Output of a DFT surrogate (not simulated directly)

At the ML-r²SCAN+U level, CaLaV₂O₆ (space group Pm) shows a stiffness matrix element C66 of 100.6 GPa.